Surrogate-model predictions

| Formula | Method | Remark | Result |
|---|---|---|---|
| RuO₂(101)/MgB₄(001) | surrogate r²SCAN+rVV10 | this method failed a lab check: work of separation | work per unit area to separate the interface into two free surfaces 3.8 J/m^2 |
| TaNi₃(100)/AgAuF₄(101) | surrogate r²SCAN+rVV10 | this method failed a lab check: work of separation | work per unit area to separate the interface into two free surfaces 2.72 J/m^2 |
| Ga(010) on N-ended Ta2N(0001) (ε-Fe2N structure) | surrogate r²SCAN+rVV10 | this method has passed no lab check, and failed one on pairs that react | reversible work per unit area to separate the interface into two free surfaces 1.58 J/m^2 |
| P6/mmm ZrB2(10-11) on Pm-3m YAg(110) | surrogate r²SCAN+rVV10 | - | work per unit area to separate the interface into two free surfaces 2.66 J/m^2 |
| Ca₃SnO(110)/MgGeP₂(110) | surrogate r²SCAN+rVV10 | - | work per unit area to separate the interface into two free surfaces 1.28 J/m^2 |
| BaSnO₃(100)/BaCl₂(100) | surrogate r²SCAN+rVV10 | - | work per unit area to separate the interface into two free surfaces 0.81 J/m^2 |
| Cu₃Sn(100)/Cu(100) | surrogate r²SCAN+rVV10 | - | work per unit area to separate the interface into two free surfaces 2.72 J/m^2 |
| ThP(100)/ZnGa₂Te₄(100) | surrogate r²SCAN+rVV10 | this method failed a lab check: work of separation | work per unit area to separate the interface into two free surfaces 0.86 J/m^2 |
| LaCuO₃(112̄0)/CoSi₂(110) | surrogate r²SCAN+rVV10 | - | work per unit area to separate the interface into two free surfaces 4.01 J/m^2 |
| FeNi(100)/MgSc₂S₄(110) | surrogate r²SCAN+rVV10 | this method failed a lab check: work of separation | work per unit area to separate the interface into two free surfaces 1.49 J/m^2 |
| PaAs(100)/Ba₂NF(101̄4) | surrogate r²SCAN+rVV10 | this method failed a lab check: work of separation | work per unit area to separate the interface into two free surfaces 1.94 J/m^2 |
| Y₄C₅(110)/RbLuO₂(101̄4) | surrogate r²SCAN+rVV10 | this method failed a lab check: work of separation | work per unit area to separate the interface into two free surfaces 0.84 J/m^2 |